tetragonal GeO₂(110)/hexagonal BeO(101̄0) heterointerface | ML-r2SCAN+rVV10 with HSE06 band edges | conduction band offset (GeO₂ relative to BeO) -5.64 eV
P6322 Ni3N(10-11) on Pca21 CoAsS(010) | ML-r2SCAN+rVV10 with HSE06 band edges (remark: this method failed a lab check) | p-type Schottky barrier 1.09 eV